# Machine-learning estimates for possibly hypothetical materials

When ScNbCr4 (space group F-43m) is calculated with ML-r2SCAN, the permittivity at 633 nm (ε1) is -4.8.
We ran ML-r2SCAN on MgAg12Al6 (space group #148) and found that its permittivity at 633 nm (ε1) is -16.0.